Learned estimates of DFT results for possibly hypothetical materials

RbMgInP₂ [C2/m, no. 12] / ML-r2SCAN+rVV10 / effective mass (holes) 1.16 m_e
Mg₅Te₄Se [R3m, no. 160] / ML-DFT-r2SCAN / effective mass (holes) 1.04 m_e